| compound | method | remark | material density [g cm⁻³] |
|---|---|---|---|
| non-crystalline As0.38Se0.38Ag0.24 | ML-r2SCAN+rVV10 | a learned potential made the glass | 5.86 |
| non-crystalline silicon aluminum calcium oxynitride (Al/(Si+Al+Ca) = 0.18, Ca/(Si+Al+Ca) = 0.08, N/(N+O) = 0.2) | ML-r2SCAN+rVV10 | a learned potential made the glass | 2.61 |
| a-Ta0.72B0.28 | ML-r2SCAN meta-GGA | a learned potential made the glass | 14.86 |
| non-crystalline Sb0.46S0.33Ge0.14Ta0.07 | ML-r2SCAN+rVV10 | a learned potential made the glass | 5.12 |
| amorphous Ge32S26Se42 | ML-r2SCAN+rVV10 | a learned potential made the glass | 3.59 |
| non-crystalline tellurium zirconium lanthanum oxynitride (Zr/(Te+Zr+La) = 0.37, La/(Te+Zr+La) = 0.1, N/(N+O) = 0.18) | ML-r2SCAN+rVV10 | a learned potential made the glass | 5.52 |
| non-crystalline Se0.66Ge0.23Sb0.08S0.03 | ML-r2SCAN+rVV10 | a learned potential made the glass | 4.28 |
| non-crystalline Te0.44Ge0.35Sn0.21 | ML-r2SCAN+rVV10 | a learned potential made the glass | 5.74 |
| a-Co0.71Ba0.21Ta0.08 | ML-r2SCAN meta-GGA | a learned potential made the glass | 7.25 |
| non-crystalline La0.33Hf0.27Si0.22Al0.18O1.75 | ML-r2SCAN+rVV10 | a learned potential made the glass | 5.86 |
| amorphous In46S40Hf14 | ML-r2SCAN+rVV10 | a learned potential made the glass | 6.50 |
| amorphous Fe45Co32Y23 | ML-r2SCAN meta-GGA | a learned potential made the glass | 6.71 |
| non-crystalline silicon lanthanum calcium oxynitride (La/(Si+La+Ca) = 0.28, Ca/(Si+La+Ca) = 0.16, N/(N+O) = 0.62) | ML-r2SCAN+rVV10 | a learned potential made the glass | 4.17 |
| a-Fe0.47Co0.35B0.14P0.04 | ML-r2SCAN meta-GGA | a learned potential made the glass | 7.74 |
| non-crystalline silicon yttrium aluminum oxynitride (Y/(Si+Y+Al) = 0.19, Al/(Si+Y+Al) = 0.14, N/(N+O) = 0.18) | ML-r2SCAN+rVV10 | a learned potential made the glass | 3.16 |
| non-crystalline Ta0.52Si0.42In0.06O2.23 | ML-r2SCAN+rVV10 | a learned potential made the glass | 5.28 |
| amorphous Sn51Al30Mg19 oxide | ML-r2SCAN+rVV10 | a learned potential made the glass | 5.25 |
| amorphous Y40Al24Hf25Si11 oxide | ML-r2SCAN+rVV10 | a learned potential made the glass | 5.68 |
| non-crystalline Na0.55La0.3Ta0.15O1.1 | ML-r2SCAN+rVV10 | a learned potential made the glass | 5.22 |
| non-crystalline silicon calcium oxynitride (Ca/(Si+Ca) = 0.38, N/(N+O) = 0.37) | ML-r2SCAN+rVV10 | a learned potential made the glass | 2.86 |
| amorphous Sb27Ge36Se37 | ML-r2SCAN+rVV10 | a learned potential made the glass | 5.22 |
| non-crystalline gallium sodium oxynitride (Na/(Ga+Na) = 0.29, N/(N+O) = 0.1) | ML-r2SCAN+rVV10 | a learned potential made the glass | 4.47 |
| non-crystalline Hf0.56Al0.29Ta0.15O1.93 | ML-r2SCAN+rVV10 | a learned potential made the glass | 7.87 |
| amorphous Bi90P7B3 oxide | ML-r2SCAN+rVV10 | a learned potential made the glass | 8.03 |